Surrogate-model predictions

{"compound": "monoclinic HfO2", "space_group": "P21/c", "system": "Br on O's site next to Te on O's site", "method": "estimated hybrid DFT (HSE06)", "binding energy of the complex (isolated defects minus complex) for (Br_O-Te_O)^{•••} from Br_O^{•} + Te_O^{••} [eV]": 0.5}
{"compound": "wurtzite gallium(III) nitride", "space_group": "P6_3mc, no. 186", "system": "Al-on-Ga substitution complexed with the O interstitial", "method": "estimated hybrid DFT (HSE06)", "binding energy of the complex (isolated defects minus complex) for Fermi level at the valence band maximum [eV]": 0.27}
{"compound": "α-Al2O3", "space_group": "R-3c", "system": "C on O's site next to Li on Al's site", "method": "ML-hybrid DFT (HSE06)", "binding energy of the complex (isolated defects minus complex) for (C_O-Li_Al)^{••••••} from C_O^{••••••} + Li_Al^{×} [eV]": 3.81}
{"compound": "diamond cubic silicon", "system": "substitutional Ag atom complexed with a substitutional Te atom", "method": "surrogate hybrid DFT (HSE06)", "binding energy of the complex (isolated defects minus complex) for Fermi level at the conduction band minimum [eV]": 2.13}
{"compound": "monoclinic ZrO2", "space_group": "P21/c", "system": "F on O's site next to Re on Zr's site", "method": "ML-estimated hybrid DFT (HSE06)", "binding energy of the complex (isolated defects minus complex) for (F_O-Re_Zr)′′ from F_O^{×} + Re_Zr′′ [eV]": 0.41}
{"compound": "4H-silicon carbide", "system": "Sn-on-C substitution complexed with the H interstitial", "method": "ML-predicted hybrid DFT (HSE06)", "binding energy of the complex (isolated defects minus complex) for (Sn_C-H_i)^{•} from Sn_C^{×} + H_i^{•} [eV]": 0.76}